Estimates, from a fitted model

For each compound: ML-estimated melting point [K]; ML-estimated hardness [GPa]; ML-estimated bulk modulus K [gigapascals]; ML-estimated Debye temperature [kelvin]; ML-estimated heat of formation [eV atom⁻¹]
NaCdF$_3$: 1107 1.2 57 330 -2.62
Sm$_{26}$Sn$_8$Tl$_9$: 1531 2.7 55 210 -0.63
Sc$_3$Zn$_{26}$Sn$_6$Rh$_2$: 1027 4.4 80 310 -0.27
FI (space group Cmc21): 346 1.1 12 140 -0.87
GdCsSe$_2$: 1696 1.5 37 190 -1.98
MoGa2 (space group Fddd): 1491 5.8 150 400 -0.18
Te2Al: 1076 1.2 22 180 -0.48
TlCl0.9Br0.1: 671 0.16 23 130 -1.04
F5N: 108 0.40 5.7 170 -0.68
MgGe: 977 3.5 54 350 -0.21
RbNdNiO$_3$: 1775 5.3 77 320 -2.36
CaP (space group Pm-3m): 1705 4.1 57 410 -1.21
Rb$_2$Li$_5$F$_7$: 985 0.9 42 400 -3.11
BiPF$_8$: 505 1.8 23 230 -2.61
Y$_6$TiPb$_3$S$_{14}$: 1538 2.5 61 280 -1.76
InCl$_3$: 681 0.68 13 170 -1.40